Properties predicted by machine learning for real and hypothetical materials.

At the ML-r²SCAN+rVV10 level, TaRu(101)/MnAl(201) shows a contact potential of 0.34 eV.
According to ML-r²SCAN+rVV10, hexagonal YSi2(11-20)/NbP(103) has a contact potential of -1.16 eV.
At the ML-r²SCAN+rVV10 level, NiS(11-20)/Al(100), lattice match 4 shows a contact potential of 1.37 eV.
At the ML-r²SCAN+rVV10 level, HfC(100)/YGe(010) shows a contact potential of 1.50 eV.
According to ML-r²SCAN+rVV10, PrMg(100)/Rh(110) has a contact potential of -2.04 eV.
At the ML-r²SCAN+rVV10 level, PtGe2(010)/NiSb(10-10) shows a contact potential of -0.10 eV.
At the ML-r²SCAN+rVV10 level, P4/nmm ZrSiSe(001) on Pa-3 CuS2(100) shows a contact potential of -0.32 eV.
At the ML-r²SCAN+rVV10 level, Li(111)/Ti2AlN(0001), lattice match 2 shows a contact potential of -1.98 eV.
At the ML-r²SCAN+rVV10 level, Pt3Te4(0001)/hexagonal C(0001) shows a contact potential of 0.42 eV.
According to ML-r²SCAN+rVV10, Pmn21 WTe2(001) on P6/mmm TiB2(0001), fit 4 has a contact potential of -0.21 eV.
At the ML-r²SCAN+rVV10 level, NdTe(100)/Cu(100), lattice match 4 shows a contact potential of -1.50 eV.
According to ML-r²SCAN+rVV10, TiSi2(010) (Cmcm)/Ni2Ge(101) has a contact potential of -0.81 eV.
At the ML-r²SCAN+rVV10 level, P63/mmc C(0001) on P6/mmm HfB2(10-11), fit 3 shows a contact potential of 0.01 eV.
At the ML-r²SCAN+rVV10 level, P4/nmm InBi(001) on P-3m1 Ta2C(01-11) shows a contact potential of -0.16 eV.
At the ML-r²SCAN+rVV10 level, Ba3SnO(110)/ScS(100) shows a contact potential of -1.06 eV.
According to ML-r²SCAN+rVV10, Pt2Si(100)/Tm(10-11), lattice match 3 has a contact potential of 2.00 eV.
According to ML-r²SCAN+rVV10, NiAl(111)/SrPd2(111) has a contact potential of 1.56 eV.
According to ML-r²SCAN+rVV10, Mn3Ga(112)/Ba3SnO(110) has a contact potential of 2.74 eV.
At the ML-r²SCAN+rVV10 level, Fd-3m LuRh2(110) on P63/mmc Cr2AlC(0001) shows a contact potential of -0.24 eV.
According to ML-r²SCAN+rVV10, NbC(100)/TiSi2(111) (Fddd) has a contact potential of -0.90 eV.
According to ML-r²SCAN+rVV10, P-3m1 PtSe2(0001) on Pnma Ni3B(010) has a contact potential of 0.26 eV.
According to ML-r²SCAN+rVV10, Ti3AlN(111)/CoPt(001) has a contact potential of -0.32 eV.
According to ML-r²SCAN+rVV10, Fm-3m ErAs(100) on Cmcm TiSi2(021) has a contact potential of -0.83 eV.
At the ML-r²SCAN+rVV10 level, ThTe(110)/Cu(111), lattice match 2 shows a contact potential of -2.30 eV.
According to ML-r²SCAN+rVV10, NiSi2(111)/VH2(111) has a contact potential of 0.09 eV.
At the ML-r²SCAN+rVV10 level, P4/mmm FeNi(001) on P63/mmc C(0001) shows a contact potential of 0.28 eV.
At the ML-r²SCAN+rVV10 level, NbAs2(001)/NiGe2(111) (Fm-3m) shows a contact potential of -0.59 eV.
At the ML-r²SCAN+rVV10 level, Sc3InN(110)/tetragonal MoO2(101) shows a contact potential of -0.61 eV.
At the ML-r²SCAN+rVV10 level, Im-3m W(100) on Fm-3m Ir2P(110), fit 4 shows a contact potential of -0.84 eV.
At the ML-r²SCAN+rVV10 level, Y5Si3(0001)/MgPd(110) shows a contact potential of -1.34 eV.
At the ML-r²SCAN+rVV10 level, Fe2B(001)/TbAs(100) shows a contact potential of 1.33 eV.
According to ML-r²SCAN+rVV10, Ta2AlC(0001)/Bi(0001) has a contact potential of 0.92 eV.